Estimated by a model fitted to DFT

estimated r2SCAN+rVV10 gives Er(0001) on Sr₂NBr(101̄4) (remark: this method failed a lab check: work of separation) a work of separation per unit area of 1.1 J/m^2.

estimated r2SCAN+rVV10 gives TlBiS₂(0001) on Li₂O(111) a work of separation per unit area of 0.2 J/m^2.

estimated r2SCAN+rVV10 predicts that Mo₃Ga(100) on BaAg₅(0001) has a work of separation per unit area of 2.7 J/m^2.

estimated r2SCAN+rVV10 gives Ir₂P(110) on monoclinic BiVO₄(111̄) (remark: this method failed a lab check: work of separation) a work of separation per unit area of 0.9 J/m^2.

estimated r2SCAN+rVV10 predicts that HgPo(110) on Cu₂GeS₃(010) (remark: this method failed a lab check: work of separation) has a work of separation per unit area of 0.7 J/m^2.

estimated r2SCAN+rVV10 gives P6/mmm NdGa2(0001) on P63/mmc Ti2AlC(0001) a work of separation per unit area of 3.7 J/m^2.

estimated r2SCAN+rVV10 predicts that NbGa₃(101) on TiGe₂(010) has a work of separation per unit area of 2.6 J/m^2.

estimated r2SCAN+rVV10 predicts that bixbyite-type Pr₂O₃(100) on SrZnF₄(001) has a work of separation per unit area of 1.1 J/m^2.

estimated r2SCAN+rVV10 predicts that Zr₃Al₃C₅(0001) on body-centered cubic W(111) has a work of separation per unit area of 3.3 J/m^2.

estimated r2SCAN+rVV10 predicts that a Pd(111) coating on PdSi(111) (remark: this method has passed no lab check, and failed one on pairs that react) has an interface separation energy of 3.7 J/m^2.

estimated r2SCAN+rVV10 predicts that P-3m1 TiTe2(0001) on F-43m BP(100) (remark: this method failed a lab check: work of separation) has a work of separation per unit area of 0.9 J/m^2.

estimated r2SCAN+rVV10 gives Fm-3m ErSb(100) on Pm-3m ScPd3(100) a work of separation per unit area of 2.4 J/m^2.

estimated r2SCAN+rVV10 predicts that Fm-3m RbCl(110) on F-43m Li2AgSb(110) has a work of separation per unit area of 0.6 J/m^2.

estimated r2SCAN+rVV10 predicts that Zr₃Te(110) on MgAu(110) has a work of separation per unit area of 2.7 J/m^2.

estimated r2SCAN+rVV10 gives Sb(0001) on Ti₅Te₄(110) a work of separation per unit area of 0.5 J/m^2.

estimated r2SCAN+rVV10 gives V₃Ge(110) on ScPt(110) a work of separation per unit area of 3.7 J/m^2.

estimated r2SCAN+rVV10 predicts that Pnma Ni2Si(101) on Pm-3m LuPd(110) has a work of separation per unit area of 3.3 J/m^2.

estimated r2SCAN+rVV10 predicts that MoN(112̄0) on InF₃(011̄2) (remark: this method failed a lab check: work of separation) has a work of separation per unit area of 2 J/m^2.

estimated r2SCAN+rVV10 predicts that ErMg(111) on Si(100) (remark: this method failed a lab check: work of separation) has a work of separation per unit area of 3.2 J/m^2.

estimated r2SCAN+rVV10 gives Sn(100) on TlF₃(010) (remark: this method failed a lab check: work of separation) a work of separation per unit area of 2.4 J/m^2.

estimated r2SCAN+rVV10 predicts that I4/mmm In(101) on P42/mnm RuO2(100) has a work of separation per unit area of 1.7 J/m^2.

estimated r2SCAN+rVV10 predicts that CaZnF₄(101) on YCuS₂(100) has a work of separation per unit area of 1.2 J/m^2.

estimated r2SCAN+rVV10 gives ZrPtGe(001) on MgSe(100) (remark: this method failed a lab check: work of separation) a work of separation per unit area of 1 J/m^2.

estimated r2SCAN+rVV10 gives I4/mcm Hf2Si(101) on Fm-3m CaSe(100) (remark: this method failed a lab check: work of separation) a work of separation per unit area of 1.2 J/m^2.

estimated r2SCAN+rVV10 predicts that Zn(101̄0) on Li(100) has a work of separation per unit area of 1.4 J/m^2.

estimated r2SCAN+rVV10 gives a Cd(0001) coating on NaCl(001) (remark: this method failed a lab check: a work of adhesion's change between two substrates) an interface separation energy of 0.3 J/m^2.

estimated r2SCAN+rVV10 predicts that LuMg(100) on HfSiO₄(101) (remark: this method failed a lab check: work of separation) has a work of separation per unit area of 2.3 J/m^2.

estimated r2SCAN+rVV10 predicts that ZrW₂(110) on NbIr₃(110) has a work of separation per unit area of 6.8 J/m^2.

estimated r2SCAN+rVV10 gives Pnma PtSi(100) on I41/amd Mo2N(001) a work of separation per unit area of 3.2 J/m^2.

estimated r2SCAN+rVV10 gives YPtSb(110) on GdGaO₃(001) a work of separation per unit area of 1.5 J/m^2.

estimated r2SCAN+rVV10 gives Cu(111) on K₂O(110) (remark: this method failed a lab check: work of separation) a work of separation per unit area of 1 J/m^2.

estimated r2SCAN+rVV10 gives MgCu₂(100) on Nb₃Se₄(101̄0) a work of separation per unit area of 1.5 J/m^2.